InAs–Zn<sub>x</sub>Cd<sub>1−x</sub>Se (x = 0.875) heterointerface grown on InP(001)
functional: ML-HSE06 + spin-orbit coupling
remark: this method failed a lab check
electron barrier from the first layer into the second: 0.69 eV

In<sub>0.1875</sub>Al<sub>0.5</sub>Ga<sub>0.3125</sub>N–Mg<sub>x</sub>Zn<sub>1−x</sub>O (x = 0.3125) heterointerface grown on ZnO(10−10)
functional: ML-HSE06 + spin-orbit coupling
remark: this method failed a lab check
electron barrier from the first layer into the second: 0.05 eV

In<sub>0.125</sub>Al<sub>0.8125</sub>Ga<sub>0.0625</sub>As–Hg<sub>x</sub>Mg<sub>1−x</sub>Se (x = 0.125) heterointerface grown on InP(001)
functional: ML-HSE06 + spin-orbit coupling
remark: this method failed a lab check
electron barrier from the first layer into the second: -0.29 eV

GaAs/In0.375Al0.625P on In0.5Ga0.5P(001)
functional: ML-HSE06 + spin-orbit coupling
remark: this method failed a lab check
electron barrier from the first layer into the second: 0.05 eV

Si0.25Ge0.75/Si0.71875Ge0.28125 on Si0.375Ge0.625(001)
functional: ML-HSE06 + spin-orbit coupling
remark: this method failed a lab check
electron barrier from the first layer into the second: -0.43 eV

Al<sub>x</sub>Ga<sub>1−x</sub>Sb (x = 0.25)–InAs heterointerface grown on Zn<sub>0.75</sub>Cd<sub>0.25</sub>Te(001)
functional: ML-HSE06 + spin-orbit coupling
remark: this method failed a lab check
electron barrier from the first layer into the second: -1.08 eV

ZnSe–GaAs<sub>1−x</sub>P<sub>x</sub> (x = 0.5625) heterointerface grown on InAs(001)
functional: ML-HSE06 + spin-orbit coupling
remark: this method failed a lab check
electron barrier from the first layer into the second: -0.17 eV

InAs<sub>1−x</sub>P<sub>x</sub> (x = 0.625)–InAs heterointerface grown on AlP(001)
functional: ML-HSE06 + spin-orbit coupling
remark: this method failed a lab check
electron barrier from the first layer into the second: -0.30 eV

Si0.125Ge0.875/In0.1875Al0.8125As0.3125P0.6875 on GaAs(001)
functional: ML-HSE06 + spin-orbit coupling
remark: this method failed a lab check
electron barrier from the first layer into the second: -0.13 eV

Al<sub>x</sub>In<sub>1−x</sub>As (x = 0.25)–Al<sub>x</sub>Ga<sub>1−x</sub>N (x = 0.75) heterointerface grown on GaN(0001)
functional: ML-HSE06 + spin-orbit coupling
remark: this method failed a lab check
electron barrier from the first layer into the second: 1.16 eV

AlAs<sub>1−x</sub>Sb<sub>x</sub> (x = 0.5625)–In<sub>0.875</sub>Ga<sub>0.125</sub>As<sub>0.1875</sub>P<sub>0.8125</sub> heterointerface grown on InP(001)
functional: ML-HSE06 + spin-orbit coupling
remark: this method failed a lab check
electron barrier from the first layer into the second: -0.68 eV

Si<sub>1−x</sub>Ge<sub>x</sub> (x = 0.96875)–Ge heterointerface grown on InP(001)
functional: ML-HSE06 + spin-orbit coupling
remark: this method failed a lab check
electron barrier from the first layer into the second: 0.00 eV

Al<sub>0.5625</sub>Ga<sub>0.4375</sub>As<sub>0.75</sub>P<sub>0.25</sub>–In<sub>0.125</sub>Al<sub>0.0625</sub>Ga<sub>0.8125</sub>As heterointerface grown on GaP(001)
functional: ML-HSE06 + spin-orbit coupling
remark: this method failed a lab check
electron barrier from the first layer into the second: 0.09 eV

In<sub>x</sub>Ga<sub>1−x</sub>P (x = 0.75)–Al<sub>0.5625</sub>Ga<sub>0.4375</sub>As<sub>0.375</sub>P<sub>0.625</sub> heterointerface grown on In<sub>0.0625</sub>Al<sub>0.9375</sub>As(001)
functional: ML-HSE06 + spin-orbit coupling
remark: this method failed a lab check
electron barrier from the first layer into the second: 0.11 eV

In<sub>0.1875</sub>Ga<sub>0.8125</sub>As<sub>0.25</sub>Sb<sub>0.75</sub>–Zn<sub>x</sub>Mg<sub>1−x</sub>Se (x = 0.5) heterointerface grown on InP(001)
functional: ML-HSE06 + spin-orbit coupling
remark: this method failed a lab check
electron barrier from the first layer into the second: 0.23 eV

Zn<sub>x</sub>Cd<sub>1−x</sub>S (x = 0.5)–Ge heterointerface grown on Si<sub>0.71875</sub>Ge<sub>0.28125</sub>(001)
functional: ML-HSE06 + spin-orbit coupling
remark: this method failed a lab check
electron barrier from the first layer into the second: 0.28 eV

In0.4375Ga0.5625P/Ge on GaAs(001)
functional: ML-HSE06 + spin-orbit coupling
remark: this method failed a lab check
electron barrier from the first layer into the second: -0.22 eV

In<sub>0.5</sub>Al<sub>0.375</sub>Ga<sub>0.125</sub>As<sub>0.125</sub>P<sub>0.875</sub>–CdSe heterointerface grown on GaAs(001)
functional: ML-HSE06 + spin-orbit coupling
remark: this method failed a lab check
electron barrier from the first layer into the second: -0.94 eV

In<sub>x</sub>Al<sub>1−x</sub>P (x = 0.5)–In<sub>0.5625</sub>Al<sub>0.4375</sub>As<sub>0.5625</sub>Sb<sub>0.4375</sub> heterointerface grown on In<sub>0.54</sub>Al<sub>0.46</sub>As(110)
functional: ML-HSE06 + spin-orbit coupling
remark: this method failed a lab check
electron barrier from the first layer into the second: 0.07 eV

Hg<sub>x</sub>Cd<sub>1−x</sub>Te (x = 0.5)–InSb heterointerface grown on CdTe(001)
functional: ML-HSE06 + spin-orbit coupling
remark: this method failed a lab check
electron barrier from the first layer into the second: 0.07 eV

In<sub>0.125</sub>Al<sub>0.1875</sub>Ga<sub>0.6875</sub>As<sub>0.5625</sub>P<sub>0.4375</sub>–AlAs heterointerface grown on GaAs(001)
functional: ML-HSE06 + spin-orbit coupling
remark: this method failed a lab check
electron barrier from the first layer into the second: -0.17 eV

In0.0625Ga0.9375As0.5625Sb0.4375/In0.3125Al0.6875As on AlSb(001)
functional: ML-HSE06 + spin-orbit coupling
remark: this method failed a lab check
electron barrier from the first layer into the second: 0.48 eV

Cd0.8125Mg0.1875Te/Hg0.375Cd0.625Te on CdTe(001)
functional: ML-HSE06 + spin-orbit coupling
remark: this method failed a lab check
electron barrier from the first layer into the second: -0.64 eV

Si–Si<sub>1−x</sub>Ge<sub>x</sub> (x = 0.03125) heterointerface grown on Ge(001)
functional: ML-HSE06 + spin-orbit coupling
remark: this method failed a lab check
electron barrier from the first layer into the second: 0.02 eV